Machine-learning estimates for materials that may not exist (not simulated directly):

Compound & Space group & Case & Theory & Defect formation enthalpy ΔH$_f$ [eV] \\
\hline
Ca2Sr2Bi2O & P63/mmc & neutral Ca vacancy, Ca-rich & ML-r²SCAN+rVV10 & 3.79 \\
Ti$_3$Ta$_2$N & P$\bar{3}$m1 & neutral N vacancy, N-rich chemical potentials & ML-r²SCAN & 4.30 \\
TmAgS$_2$ & P$\bar{4}$2$_1$m & neutral S vacancy, S-rich chemical potentials & ML-r²SCAN+rVV10 & 3.07 \\
YSb$_3$Te$_6$ & R$\bar{3}$m & neutral Y vacancy, Y-rich chemical potentials & ML-r²SCAN+rVV10 & 5.40 \\
Co$_5$Se$_4$ & P2$_1$/c & neutral Se vacancy, Se-rich chemical potentials & ML-r²SCAN & 2.82 \\
TlLuP$_2$S$_6$ & P2$_1$ & neutral Tl vacancy, Tl-rich chemical potentials & ML-r²SCAN & 2.15 \\
ZrNi2Ge2 & I4/mmm & neutral Ni vacancy, Ni-rich & ML-r²SCAN & 0.66 \\
Ti$_2$B$_2$O$_7$ & C2/m & neutral O vacancy, O-rich chemical potentials & ML-r²SCAN & 4.61 \\
Hf$_5$Pd$_2$Y$_3$In$_3$Cd$_2$ & Cm & neutral Y vacancy, Y-rich chemical potentials & ML-r²SCAN+rVV10 & 3.03 \\
Cr$_3$CGa & Cmcm & neutral C vacancy, C-rich chemical potentials & ML-r²SCAN & 1.44 \\
Rb$_3$LiSn$_2$O$_8$ & P$\bar{3}$m1 & neutral O vacancy, O-rich chemical potentials & ML-r²SCANh & 0.08 \\
Mg$_{12}$Zn$_5$Sn$_2$Pd$_2$ & Pmma & neutral Mg vacancy, Mg-rich chemical potentials & ML-r²SCAN & 0.58 \\
Ta$_2$TcOs & Fm$\bar{3}$m & neutral Os vacancy, Os-rich chemical potentials & ML-r²SCAN & 1.92 \\
Ca$_4$Hf$_3$Pt$_{10}$Rh & P3m1 & neutral Pt vacancy, Pt-rich chemical potentials & ML-r²SCAN & 1.65 \\
Sc20Ge3Te6S13 & R-3m & neutral Sc vacancy, Sc-rich & ML-r²SCAN+rVV10 & 1.00 \\
AuGa7N8 & Cm, No. 8 & neutral gallium monovacancy, Ga-rich & ML-r²SCAN & 5.05 \\